Surrogate-model predictions for possibly hypothetical materials (not first-principles results).

Compound & Space group & Theory & Bulk modulus K [GPa] \\
\hline
N2RuIn3 & Cmmm, No. 65 & ML-r²SCAN & 138 \\
Y3HfSb4 & P2/c, No. 13 & ML-r2SCAN+rVV10 & 74 \\